Estimates for ideal, clean interfaces

Compound & Theory & Remark & Interfacial work of separation [J/m²] \\
\hline
film of A15 Cr₃Si(100) on monoclinic TiO(201̄) & ML-estimated r²SCAN+rVV10 & - & 3.03 \\
film of α-Al(100) on monoclinic Ta₂O₅(100) & ML-estimated r²SCAN+rVV10 & this method failed a lab check: work of separation & 0.91 \\